# ML estimates for possibly hypothetical materials (not simulated directly)

| formula | symmetry | case | theory | remark | result |
|---|---|---|---|---|---|
| C8H16B2CaN4 | No. 68 | - | ML-r2SCAN+rVV10 | - | shear modulus 6.7 GPa |
| TaNi2 | No. 136 | (100) surface | ML-r²SCAN | - | surface energy 2.74 J/m² |
| TaNi3 on top of GaP(100) | - | - | ML-r²SCAN | - | interface energy 0.86 J/m² |
| HfO2 with a Pt3Ba overlayer | - | - | ML-r²SCAN | a learned potential made the glass | unrelaxed work of separation 1.78 J/m² |
| PrAl3C3 | No. 187 | - | ML-HSE | 4f levels left out | predicted band gap 0.36 eV |
| ErOF | No. 14 | - | ML-r²SCAN | - | hole mass 2.45 m_e |
| KBaBiWO6 | No. 11 | F atom occupying an O lattice site (F(O)) | ML-HSE | further charges may be stable | transition level above valence band (+1/0) 3.04 eV |
| Ir(111) on LaAlO3(11−20) (rhombohedral perovskite structure) | - | - | ML-r2SCAN+rVV10 | this method failed a lab check | work of separation 1.36 J/m² |
| NaPrO2 | I41/amd | - | ML-r²SCAN | - | hole mass 1.39 m_e |
| Sc2Mn14Nb2P9 | No. 5 | (101) surface | ML-r²SCAN | - | surface energy 1.61 J/m² |
| AlZn2AgPd5Se12 | Pmc21 | - | ML-r²SCAN | - | bulk modulus 72 GPa |
| glassy Y2O3–Ta2O5 (57 mol% Y2O3, 43 mol% Ta2O5) | - | - | ML-r2SCAN+rVV10 | a learned potential made the glass | density 6.73 g/cm³ |
| orthorhombic Sr2Ta2O7(010) covered by tetragonal HgCdTe2(001) [zincblende (100)], fit 2 | - | - | ML-r2SCAN+rVV10 with HSE06 band edges | - | valence offset (film less substrate) 2.41 eV |
| cubic FeSi(110) covered by cubic BaSe(100) | - | - | ML-r2SCAN+rVV10 with HSE06 band edges | - | valence offset (film less substrate) -1.10 eV |
| TiTaZrO6 | I-4 | - | ML-r²SCAN | - | predicted band gap 0.32 eV |
| Mn4Ag2MoI12Br2 | No. 2 | - | ML-r2SCAN+U+rVV10 | - | hole mass 1.68 m_e |
| glassy Zn9Sb26Te59Se6 (at.%) | - | - | ML-r2SCAN+rVV10 | a learned potential made the glass | Young's modulus 22.0 GPa |
| GaAs/In0.3125Al0.6875P on GaP0.875Sb0.125(110) | - | - | ML-HSE06+SOC | this method failed a lab check | hole barrier from the first layer into the second 0.94 eV |
| Cs3RbGa14H20 | No. 7 | - | ML-r²SCAN | - | hole mass 2.39 m_e |
| MgGaAlSe4 | No. 82 | - | ML-HSE | - | predicted band gap 3.27 eV |
| film of Ni(001) on Nb-terminated NbB2(0001) (aluminium diboride type) | - | - | ML-r2SCAN+rVV10 | this method failed a lab check | work of separation 5.61 J/m² |
| V8Fe2Si3As9 | No. 2 | - | ML-r²SCAN | - | plasma frequency 1.32 eV |
| TlAgZn2Sc2Se6 | No. 23 | (001) surface | ML-r²SCAN | - | ionization potential 5.19 eV |
| glassy MgO–ZnO–In2O3–GeO2 (47.4 mol% MgO, 31.2 mol% ZnO, 15.6 mol% In2O3, 5.8 mol% GeO2) | - | - | ML-r2SCAN+rVV10 | a learned potential made the glass | Young's modulus 109 GPa |